# Approximate values from a learned model (not calculations)

Compound	Symmetry	Functional	Electron effective mass m* [m₀]
HfV2MoO10	Pmmn	ML-DFT (r2SCAN)	1.31
KLiThSe3	Cmcm	ML-DFT (r2SCAN)	0.98